## PtPdInZnCa (space group P3)
ML-r2SCAN results
width of hyperbolic range: 0.000 eV

## Zn4MnY (space group P6/mmm)
ML-r2SCAN results
interband ε2 (2 eV): 15.6

## IrOs3B4 (space group P-6m2)
ML-r2SCAN results
cohesive energy with spin-orbit coupling: 7.00 eV/atom

## Gd4Te7 (space group P-4m2)
ML-r2SCAN results
unscreened plasma energy of free electrons: 3.94 eV

## MoCrO6 (space group Imma)
ML-GW (G0W0@r2SCAN) results
estimated least direct gap with spin-orbit coupling: 2.89 eV

## Ca3LaHf2As6 (space group C2/m)
ML-r2SCAN results
interband ε2 (1.5 eV): 11.9

## MnP8Al2 (space group C2/m)
ML-r2SCAN results
largest spin moment within a sphere: 2.50 μB

## AuCu4Zn3Al2Mg14 (space group P-6m2)
ML-r2SCAN results
size of the spin polarisation at Fermi level: 4.0 %